Neural-network predictions for materials that may not exist (not calculations)

A (210) slab of Y2ZrO5 (P42/ncm) was studied in ML-r2SCAN+U+rVV10, where its specific surface energy equals 1.1 J m-2.
Within ML-DFT-r2SCAN, the Au_Sr–Sr_Au double antisite in SrAu2F8 (P21/c) (charge: 0) is found to have a total energy change on exchanging the positions of two nearby atoms of 3.5 eV.
Within ML-DFT-r2SCAN, RbCr4O8 (I4/m) is found to have a formation energy of -2.2 eV per atom.
2L-Sr(SH)2(H2S) was studied in ML-r2SCAN+rVV10 (remark: this method failed a lab check), where its W_sep equals 0.36 J m-2.